Estimates for ideal, clean interfaces

With ML-predicted r2SCAN+rVV10, we obtain for P-3m1 SrZn2P2(10-11) on P-3m1 CaZn2P2(10-11) a work of separation per unit area of 1.32 J m⁻².
Calculations on Pm-3n Nb3Te(110) on F-43m AlSb(110) with ML-predicted r2SCAN+rVV10 (remark: this method failed a lab check: work of separation) yield a work of separation per unit area of 2.99 J m⁻².
Calculations on I41/amd Sn (110) covered by I4/mcm Zr2Ni (101) with ML-predicted r2SCAN+rVV10 yield a work of separation per unit area of 3.09 J m⁻².
With ML-predicted r2SCAN+rVV10, we obtain for F-43m CuI(110) on Pa-3 PtAs2(110) a work of separation per unit area of 1.07 J m⁻².
Calculations on P42/mnm TaO2 (110) covered by P63/mmc Os (10-10) with ML-predicted r2SCAN+rVV10 yield a work of separation per unit area of 2.54 J m⁻².
Calculations on Pnnm RuP2 (010) covered by P63/m Ba4Ta2O9 (0001) with ML-predicted r2SCAN+rVV10 yield a work of separation per unit area of 0.5 J m⁻².
With ML-predicted r2SCAN+rVV10, we obtain for P6322 Ni3N (0001) covered by P4/nmm Ta2Se (001) a work of separation per unit area of 1.59 J m⁻².
With ML-predicted r2SCAN+rVV10, we obtain for Pm-3m NbRh3 (110) covered by P42/mnm RuO2 (100) a work of separation per unit area of 3.5 J m⁻².
With ML-predicted r2SCAN+rVV10, we obtain for I4/mcm CoSn2 (101) covered by I41/amd Mo2N (001) a work of separation per unit area of 2.28 J m⁻².
Calculations on P21/c TaON (11-1) covered by Cmcm BaPd (010) with ML-predicted r2SCAN+rVV10 (remark: this method failed a lab check: work of separation) yield a work of separation per unit area of 1.08 J m⁻².
With ML-predicted r2SCAN+rVV10, we obtain for Im-3m Li (100) covered by Fm-3m Ca (111) a work of separation per unit area of 0.87 J m⁻².
Calculations on Pm-3m YB6(111) on Fm-3m NdSe(100) with ML-predicted r2SCAN+rVV10 yield a work of separation per unit area of 1.34 J m⁻².
Calculations on P63/mcm Ti5Si3(10-11) on Pm-3m ErMg(110) with ML-predicted r2SCAN+rVV10 yield a work of separation per unit area of 2.61 J m⁻².
Calculations on P-3m1 Sb2Te(0001) on P42/nmc HfO2(001) with ML-predicted r2SCAN+rVV10 (remark: this method failed a lab check: work of separation) yield a work of separation per unit area of 0.37 J m⁻².
Calculations on P3112 V6C5 (0001) covered by Cmcm BaPd (010) with ML-predicted r2SCAN+rVV10 yield a work of separation per unit area of 1.85 J m⁻².
Calculations on Pnma PdGe (011) covered by Im-3m Nb (110) with ML-predicted r2SCAN+rVV10 yield a work of separation per unit area of 3.25 J m⁻².
Calculations on Pmmn CuTe(001) on Pnma PdSi(101) with ML-predicted r2SCAN+rVV10 yield a work of separation per unit area of 0.76 J m⁻².
With ML-predicted r2SCAN+rVV10, we obtain for I-43d Sc4C3(110) on P-43n Ag3PO4(110) a work of separation per unit area of 3.21 J m⁻².
Calculations on R-3m Ba3As2O8 (0001) covered by P6222 NbSi2 (0001) with ML-predicted r2SCAN+rVV10 (remark: this method failed a lab check: work of separation) yield a work of separation per unit area of 0.62 J m⁻².
With ML-predicted r2SCAN+rVV10, we obtain for Pbcn W2C (010) covered by P63/mcm Ta5N6 (0001) a work of separation per unit area of 3.23 J m⁻².
With ML-predicted r2SCAN+rVV10, we obtain for F-43m ZnSe (110) covered by R-3m KPrTe2 (10-14) a work of separation per unit area of 0.31 J m⁻².
With ML-predicted r2SCAN+rVV10, we obtain for Cmce Ba2PdF6 (100) covered by Fm-3m Ni (110) (remark: this method failed a lab check: work of separation) a work of separation per unit area of 0.97 J m⁻².
Calculations on I41/a SrWO4 (112) covered by Pnma Pt3Ge2 (101) with ML-predicted r2SCAN+rVV10 (remark: this method failed a lab check: work of separation) yield a work of separation per unit area of 0.63 J m⁻².
Calculations on Fm-3m MgSe (100) covered by P4/mmm MnGa (001) with ML-predicted r2SCAN+rVV10 (remark: this method failed a lab check: work of separation) yield a work of separation per unit area of 1.38 J m⁻².
With ML-predicted r2SCAN+rVV10, we obtain for P63/mmc MoS2 (0001) covered by P42/mnm MnF2 (100) a work of separation per unit area of 0.26 J m⁻².
Calculations on P-4m2 CdZnTe2 (100) [zincblende (110)] covered by P42/mnm MgH2 (110) with ML-predicted r2SCAN+rVV10 yield a work of separation per unit area of 0.69 J m⁻².
With ML-predicted r2SCAN+rVV10, we obtain for Pm-3m ScPd3 (111) covered by Imma BaAg2 (011) a work of separation per unit area of 1.99 J m⁻².
Calculations on Fm-3m Au (111) covered by Pm-3m CoAl (110) with ML-predicted r2SCAN+rVV10 yield a work of separation per unit area of 3.06 J m⁻².
With ML-predicted r2SCAN+rVV10, we obtain for R-3m As(0001) on I4/mmm Pa(110) a work of separation per unit area of 1.6 J m⁻².
Calculations on Pm-3m VRh3(111) on P63/mmc Ti2AlC(0001) with ML-predicted r2SCAN+rVV10 yield a work of separation per unit area of 5.33 J m⁻².
Calculations on P-3m1 Ta2C (10-10) covered by Cmcm YGe (010) with ML-predicted r2SCAN+rVV10 yield a work of separation per unit area of 3.7 J m⁻².
With ML-predicted r2SCAN+rVV10, we obtain for Fm-3m Rb2Te (110) covered by Pm-3m HoMg (110) (remark: this method failed a lab check: work of separation) a work of separation per unit area of 0.54 J m⁻².